These calculated values have been blurred a little, so none is exact.

Note that the approximate DFT-r2SCAN binding energy E_b (positive = bound) for Sb_Ge^{•} + H_i^{•} ⇌ (Sb_Ge-H_i)^{••} for Sb on Ge's site next to interstitial H in rutile GeO2 (P42/mnm) is about -0.11 eV.
With approximate DFT-r2SCAN, the binding energy E_b (positive = bound) for Mg_Al′ + Mg_Al^{×} ⇌ (Mg_Al-Mg_Al)′ for a Mg–Mg defect pair (Mg_Al–Mg_Al) in θ-alumina is 0.17 eV.
The table lists the approximate DFT-HSE06 binding energy E_b (positive = bound) for Bi_Si^{•} + P_Si^{•} ⇌ (Bi_Si-P_Si)^{••} for a Bi–P defect pair (Bi_Si–P_Si) in diamond cubic silicon (#227) as -0.2 eV.
If approximate DFT-r2SCAN is used for a Ge–Ti defect pair (Ge_Zr–Ti_Zr) in monoclinic zirconia (#14), the resulting binding energy E_b (positive = bound) for Ge_Zr^{×} + Ti_Zr^{×} ⇌ (Ge_Zr-Ti_Zr)^{×} is 0.5 eV.
For a S–Ta defect pair (S_O–Ta_Hf) in baddeleyite-type hafnium oxide (remark: a level of S_O–Ta_Hf may be missing), approximate DFT-HSE06 gives the binding energy E_b (positive = bound) for S_O^{×} + Ta_Hf^{•} ⇌ (S_O-Ta_Hf)^{•} as 0.08 eV.
In the case of a Sc–Ta defect pair (Sc_Hf–Ta_Hf) in monoclinic hafnium oxide (#14) (remark: the host may rearrange around Sc_Hf(+1)), the binding energy E_b (positive = bound) for Fermi level at the host's own trapped hole's level from approximate DFT-HSE06 is about -0.10 eV.
What does approximate DFT-HSE06 give for the binding energy E_b (positive = bound) for Ga_Al^{×} + Ti_Al′ ⇌ (Ga_Al-Ti_Al)′ of a Ga–Ti defect pair (Ga_Al–Ti_Al) in wurtzite aluminum nitride (#186)? 0.22 eV.
The value we adopt for the approximate PBE0 binding energy E_b (positive = bound) for Si_In^{•} + Zr_In^{•} ⇌ (Si_In-Zr_In)^{••} of a Si–Zr defect pair (Si_In–Zr_In) in c-indium oxide is about 0.2 eV.
